Please note that all values here are machine-learned estimates of the indicated method's results, not actual calculations or measurements. Some random noise has been added.

For the defect-defect binding energy of the 1NN complex of Zn at a site normally held by Ti with the V_O defect in anatase TiO2 (remark: all defects neutral), ML-HSE06 yields 3.82 eV.
We consider the nearest-neighbour configuration of N occupying one O site and one Se atom in place of a host O atom in rutile TiO2, for which the ML-HSE06 pair stabilization energy (energy saved by combining two neutral defects into a neutral complex) is 1.0 eV.
Within the ML-HSE06 approximation, the binding energy (neutral pair relative to its separate neutral parts, positive if bound) for a pair of adjacent defects in MgO (Fm-3m) comprising H at an interstitial site and a single O interstitial takes the value 4.87 eV.
Evaluating the neutral binding energy (referenced to the two isolated neutral defects, positive if pairing is favoured) for a single As atom replacing O and an interstitial Hf atom in adjacent positions in the Al2O3 (R-3c) lattice with ML-HSE06 gives 6.45 eV.
For the nearest-neighbour configuration of a single Ru interstitial and one vanadium atom in an interstitial position in rutile SnO2, we find the ML-HSE06 neutral complex binding energy to be 0.19 eV.
The neutral complex binding energy obtained with ML-HSE06 for the B interstitial and the Mg monovacancy in adjacent positions in the rock-salt MgO lattice is 7.2 eV.
The ML-HSE06 functional places the pairing energy (isolated neutral defects minus neutral pair, positive if bound) for the B monovacancy next to the Ru_B substitutional defect in zinc-blende BAs at 1.2 eV.
Property: neutral binding energy (referenced to the two isolated neutral defects, positive if pairing is favoured); system: the Sb-on-Ti substitution adjacent to Zn at an interstitial site in SrTiO3; ML-HSE06 value: 0.57 eV.
Going by ML-HSE06, the neutral complex binding energy for the W_i defect directly beside an interstitial W atom in GaSb should be 1.5 eV.
ML-HSE06 neutral-state binding energy for the nearest-neighbour configuration of the Ta_i defect and the C-on-In substitution in bixbyite In2O3: 3.5 eV.
Result for the nearest-neighbour pair of Ag occupying one W site and one Sc atom adsorbed on the sheet in monolayer WS2 (remark: all defects neutral), ML-HSE06 level, binding energy: 5.4 eV.
Next is a single Na interstitial next to a single vanadium atom replacing Sc in Sc2O3, where ML-HSE06 puts the binding energy (separated minus paired, all defects neutral) at about 0.6 eV.
This section concerns monolayer WSe2 with the P_W substitutional defect sitting right next to the H adatom, whose binding energy (cost of moving the two defects far apart, all species neutral) in ML-HSE06 is about 2.1 eV.
The ML-HSE06 binding energy (energy released when two neutral defects form a neutral pair) for a single P atom replacing As directly beside P at a site normally held by Ga in GaAs is 0.5 eV.
